Every entry in this file is a machine-learned estimate of what the listed functional would return, not a calculated or measured result. Some random noise has been added.

Method: surrogate HSE06; property: neutral binding energy (referenced to the two isolated neutral defects, positive if pairing is favoured); structure: a complex of Se at a site normally held by Si and Al on the Ge sublattice at nearest-neighbour separation in SiGe; value: 1.89 eV.
At the surrogate r2SCAN level, the bulk-to-interface segregation energy for one F atom in an interstitial position at the plane of contact between VNi2 (relaxed from COD 1523674) and Ge(001) (remark: an idealized interface) is -1.01 eV.
The relaxed work of separation (cost per unit area of detaching the film, with the impurity on the more favourable face) for a film of CuPd(110) on WO3(010) (monoclinic tungsten trioxide structure) with 7.2e14 Ti atoms per square centimetre at the interface (remark: this method failed a lab check: a work of adhesion's change between two substrates), according to surrogate r2SCAN+rVV10, is 2.79 J/m².
Note that the surrogate HSE06 pair binding strength (energy by which the neutral pair lies below its separate neutral constituents) for the 1NN complex of a single Mg atom replacing Ge with an interstitial vanadium atom in SiGe is 2.3 eV.
The neutral-pair binding energy that surrogate HSE06 assigns to the nearest-neighbour pair of the Mg monovacancy and a single Cu interstitial in MgO is 8.38 eV.
[surrogate HSE06] The vacancy-dopant cluster binding energy (amount by which the neutral cluster lies below all its isolated neutral parts) for a vacancy decorated with one Sn and two N on adjacent substitutional sites in germanium is 4.0 eV.
Surrogate r2SCAN bulk-to-interface transfer energy (dopant energy at the best interface site minus that in the semiconductor) for one Ti atom in an interstitial position at the interface that Ge(110) forms with TaRh3 (relaxed from COD 1537859) (remark: an idealized interface): about -3.01 eV.
For the Pd (fcc)/SiGe(110) heterointerface hosting the O_i defect (remark: an idealized interface), the best-site segregation energy at the surrogate r2SCAN level of theory is -0.88 eV.
Surrogate r2SCAN+rVV10 relaxed work of separation for the Ir(111)/RuO2(101) (rutile structure) interface after the addition of H at a coverage of 0.20 ML (remark: this method has passed no lab check, and failed one on pairs that react): 1.97 J/m2.
Note that the surrogate r2SCAN segregation energy (dopant energy at the best interface site minus that inside the semiconductor) for the H interstitial where Mo3Si meets Si(110) (remark: an idealized interface) is about -1.0 eV.
Turning to the Ir/Si(111) heterointerface hosting the Zr interstitial (remark: an idealized interface), the surrogate r2SCAN interfacial dopant segregation energy amounts to about -2.7 eV.
The table lists the surrogate r2SCAN+rVV10 relaxed work of separation for the interface between Sr(001) and rock salt-type TiC(001) containing 4.5e14 F atoms per square centimetre (remark: this method has passed no lab check, and failed one on pairs that react) as about 1.37 J/m².
